A fitted model's guesses for known or invented materials (not calculations)

compound, theory, remark, formation energy per atom (E_form) [eV/atom]
amorphous W57Ca43 (2.176 g/cc), ML-r²SCAN+rVV10, a learned potential made the glass, 0.55
amorphous Ag28Te72, ML-r²SCAN+rVV10, a learned potential made the glass, 0.05
amorphous In64Ge24Zr12 oxide, ML-r²SCAN+rVV10, a learned potential made the glass, -2.02
amorphous 49.3La2O3-41.8TiO2-9ZrO2 (mol%), ML-r²SCAN+rVV10, a learned potential made the glass, -3.66
amorphous Ga11Sn3S86, ML-r²SCAN+rVV10, a learned potential made the glass, -0.12
amorphous As28Ge15Sb14P43, ML-r²SCAN+rVV10, a learned potential made the glass, 0.08
amorphous 92.3Al2O3-7.7SiO2 (mol%), ML-r²SCAN+rVV10, a learned potential made the glass, -3.21
amorphous Si30N52H18 at 2.346 g/cm³, ML-r²SCAN+rVV10, a learned potential made the glass, -0.97
amorphous Ni45B32Mo23, ML-r2SCAN meta-GGA, a learned potential made the glass, -0.10
amorphous Pt22Ge6Se42Te30, ML-r²SCAN+rVV10, a learned potential made the glass, -0.25
amorphous 52.6ZrO2-29.9SiO2-14.4HfO2-3.1La2O3 (mol%), ML-r²SCAN+rVV10, a learned potential made the glass, -3.47
amorphous Si77Al17Y6 oxynitride with 46% N, ML-r²SCAN+rVV10, a learned potential made the glass, -2.11
amorphous Hf0.74Si0.19Mg0.07O1.734N0.131, ML-r²SCAN+rVV10, a learned potential made the glass, -3.38
amorphous BN, ML-r²SCAN+rVV10, a learned potential made the glass, -1.26
amorphous 32.4SiO2-33.5TeO2-25.9ZrO2-8.1Al2O3 (mol%), ML-r²SCAN+rVV10, a learned potential made the glass, -2.55
amorphous 71.6MgO-13.6Ga2O3-14.8GeO2 (mol%), ML-r²SCAN+rVV10, a learned potential made the glass, -2.48
amorphous Zr77I16N7 (1.966 g/cc), ML-r²SCAN+rVV10, a learned potential made the glass, -0.41
amorphous 88ZrO2-12SrO (mol%), ML-r²SCAN+rVV10, a learned potential made the glass, -3.64
amorphous 58.8In2O3-16.7Ga2O3-24.6SnO2 (mol%), ML-r²SCAN+rVV10, a learned potential made the glass, -1.81
amorphous Nb16Ge5Te38Se41, ML-r²SCAN+rVV10, a learned potential made the glass, -0.25
amorphous C61H35Ta4 (1.590 g/cc), ML-r²SCAN+rVV10, a learned potential made the glass, 0.14
amorphous 95.3SiO2-4.7Li2O (mol%), ML-r²SCAN+rVV10, a learned potential made the glass, -2.95
amorphous Ba0.57La0.43O0.884N0.221, ML-r²SCAN+rVV10, a learned potential made the glass, -2.67
amorphous Bi0.71B0.29O1.036N0.309, ML-r²SCAN+rVV10, a learned potential made the glass, -1.39